Approximate values from a learned model for materials that may not exist (not calculations)

At the ML-r2SCAN+rVV10 level, orthorhombic Ba₂SrTe₃ in #71 shows a mean electron effective mass of 0.37 electron masses.